At the ML-r2SCAN meta-GGA level, orthorhombic Au-Zn-Al compound Au₂ZnAl₆ (space group Immm, no. 71) shows a shear modulus G of 47 GPa.
At the ML-r2SCAN+rVV10 with HSE06 band edges level, the Ru(0001)–LiNbO₃(112̄0) interface shows a Schottky barrier to the conduction band of 1.2 eV.
According to ML-r2SCAN meta-GGA, an isolated Sr impurity in A15 molybdenum has a solution enthalpy referenced to the pure solute element of 5.1 eV.
According to ML-r2SCAN+rVV10, Ni2Os (space group P-3m1) has a ΔE_f of 0.1 eV atom⁻¹.